Machine-learning estimates, not calculations

2H-tungsten(IV) selenide [P6$_3$/mmc, #194], magnesium–boron defect pair (Mg$_{W}$–B$_{W}$) by surrogate HSE06 (remark: shallow levels aren't counted) → charge-state transition level (1−/0) referenced to the VBM 0.37 eV
bixbyite In2O3 [Ia-3], Ge on In's site next to Ge on In's site by ML-predicted HSE06 → binding energy for Fermi level at the conduction band minimum (> 0 is attractive) -0.3 eV
ZnO (zinc(II) oxide), nickel–carbon defect pair (Ni$_{i}$–C$_{i}$) by ML-predicted HSE06 → binding energy for Fermi level at the valence band maximum (> 0 is attractive) -1.77 eV
monoclinic HfO2 [P21/c], S on O's site next to interstitial Fe by estimated HSE06 → binding energy for Fermi level at the conduction band minimum (> 0 is attractive) 0.66 eV
GaN (gallium(III) nitride), vacancy–phosphorus defect pair (Vac$_{Ga}$–P$_{Ga}$) by ML-estimated HSE06 → binding energy for P$_{Ga}^{••}$ + Vac$_{Ga}^{×}$ ⇌ (P$_{Ga}$-Vac$_{Ga}$)$^{••}$ (> 0 is attractive) 0.86 eV
zinc-blende boron monoarsenide, boron-vacancy-assisted migration of boron-site rhenium, 1- charge state by ML-predicted r2SCAN → migration barrier 3.62 eV
h-boron nitride, sulfur–nitrogen defect pair (S$_{N}$–N$_{B}$) by ML-estimated HSE06 → binding energy for N$_{B}^{×}$ + S$_{N}^{×}$ ⇌ (N$_{B}$-S$_{N}$)$^{×}$ (> 0 is attractive) 3.18 eV
alpha-quartz silicon dioxide, tellurium–selenium defect pair (Te$_{O}$–Se$_{O}$) by estimated HSE06 (remark: shallow levels aren't counted) → charge-state transition level (2+/3+) referenced to the VBM 0.14 eV
AlN (aluminium nitride), interstitial molybdenum diffusion, neutral charge state by estimated r2SCAN → migration barrier 2.34 eV
Ge [Fd-3m], O migration by the vacancy mechanism, diamond-cubic, on Ge's site, paired with a vacancy of Ge, charge -2 by ML-estimated r2SCAN → migration barrier 1.25 eV
hafnon (hafnium orthosilicate), yttrium–niobium defect pair (Y$_{Hf}$–Nb$_{Hf}$) by ML-predicted HSE06 → binding energy for Nb$_{Hf}$′ + Y$_{Hf}$′ ⇌ (Nb$_{Hf}$-Y$_{Hf}$)′′ (> 0 is attractive) -0.26 eV
GaAs (gallium(III) arsenide), hydrogen–molybdenum defect pair (H$_{i}$–Mo$_{Ga}$) by estimated HSE06 → binding energy for Mo$_{Ga}^{•}$ + H$_{i}^{•}$ ⇌ (Mo$_{Ga}$-H$_{i}$)$^{••}$ (> 0 is attractive) 0.1 eV
4H-carborundum, sulfur–fluorine defect pair (S$_{Si}$–F$_{C}$) by ML-HSE06 → binding energy for Fermi level in the middle of the gap (> 0 is attractive) 1.31 eV
Au [Fm-3m], Ge migration by the vacancy mechanism, fcc, on Au's site, paired with a vacancy of Au by ML-predicted r2SCAN → migration barrier 0.29 eV
CdTe (cadmium(II) telluride), tin–beryllium defect pair (Sn$_{Cd}$–Be$_{Cd}$) by ML-estimated HSE06 → binding energy for Fermi level at the conduction band minimum (> 0 is attractive) 0.18 eV
2H-molybdenum(IV) sulfide, rhenium–fluorine defect pair (Re$_{Mo}$–F$_{S}$) by ML-HSE06 (remark: shallow levels aren't counted) → charge-state transition level (0/1+) referenced to the VBM 0.53 eV
alpha-Al2O3 [R-3c], La on Al's site next to interstitial Fe by ML-estimated HSE06 (remark: shallow levels aren't counted) → charge-state transition level (2+/3+) under the CBM 6.51 eV
sphalerite (zinc(II) sulfide), strontium–silver defect pair (Sr$_{Zn}$–Ag$_{Zn}$) by ML-estimated HSE06 (remark: shallow levels aren't counted) → charge-state transition level (1−/0) under the CBM 2.7 eV
Si (elemental silicon), copper–chlorine defect pair (Cu$_{i}$–Cl$_{i}$) by ML-estimated HSE06 (remark: shallow levels aren't counted) → charge-state transition level (0/1+) referenced to the VBM 0.7 eV
ZnTe (zinc telluride), yttrium–scandium defect pair (Y$_{Zn}$–Sc$_{Zn}$) by ML-estimated HSE06 → binding energy for Fermi level at the valence band maximum (> 0 is attractive) -0.15 eV
C [Fd-3m], B migration by the interstitial mechanism, diamond-cubic, charge -2 by ML-r2SCAN → migration barrier 2.68 eV
β-gallia, interstitial barium diffusion, 2+ charge state by ML-estimated r2SCAN → migration barrier 1.02 eV
β-trisilicon tetranitride, magnesium–beryllium defect pair (Mg$_{Si}$–Be$_{Si}$) by surrogate HSE06 → binding energy for Fermi level at the conduction band minimum (> 0 is attractive) -2.15 eV
monoclinic zirconium oxide [P2$_1$/c, #14], nitrogen–gallium defect pair (N$_{i}$–Ga$_{Zr}$) by estimated HSE06 → binding energy for neutral pair from neutral constituents (> 0 is attractive) 2.81 eV